Surrogate-model predictions for possibly hypothetical materials (not simulated directly).

Calculations on non-crystalline Ge31As28Te25Se16 with ML-r2SCAN+rVV10 (remark: a learned potential made the glass) yield a material density of 5.0 g/cm^3.
Calculations on a two-layer TiTeSe4 slab with ML-r2SCAN+rVV10 (remark: this method failed a lab check) yield a work of separation W_sep of 0.29 J/m².
Calculations on Rb3Gd(PO4)2 (P-3m1) with ML-r2SCAN+U yield a predicted energy gap of 4.9 eV.
With ML-DFT (r2SCAN), we obtain for AgCuRuF6 (No. 102) a total (electronic + ionic) dielectric constant of 10.
With ML-r2SCAN+rVV10, we obtain for the AuSbS2(10-10) surface (No. 152) an IP of 5.5 eV.
With ML-r2SCAN with HSE06 band edges, we obtain for ReSi deposited on GaSb (110) (remark: this method failed a lab check) an electron barrier height of 0.3 eV.
Calculations on IrIn3 (No. 136) with ML-r2SCAN+rVV10 yield an E_form of -0.3 eV per atom.
With ML-r2SCAN+rVV10 with HSE06 band edges, we obtain for the Al (100)/Y2SiO5 (10-1) interface (remark: this method failed a lab check) an electron barrier height of 1.7 eV.
Calculations on the SrZr0.25Hf0.75O3/PbSnO3 heterojunction on a (001) PrScO3 substrate with an ML model of a dielectric-dependent hybrid with spin–orbit coupling (remark: this method failed a lab check) yield a barrier height for electrons going from SrZr0.25Hf0.75O3 to PbSnO3 of -2.2 eV.
Calculations on a (10-11)-oriented surface of CoP (cobalt monophosphide) (No. 194) with ML-r2SCAN+rVV10 yield a γ_surf of 1.8 J/m².
Calculations on LiMg3Hg (No. 63) with ML-DFT (r2SCAN) yield a Drude plasma frequency of 6.0 eV.
With ML-DFT (r2SCAN), we obtain for a neutral oxygen vacancy (V(O)) in ZnSrO2 (No. 122) (O-rich limit) an E_f of 4.5 eV.